# A fitted model's guesses for possibly hypothetical materials

[ML-HSE06+SOC] In0.1875Ga0.8125As0.6875Sb0.3125/AlAs1−xSbx (x = 0.8125) interface, pseudomorphic on InAs(110) (remark: this method failed a lab check): E_v(In0.1875Ga0.8125As0.6875Sb0.3125) - E_v(AlAs0.1875Sb0.8125) = 0.29 eV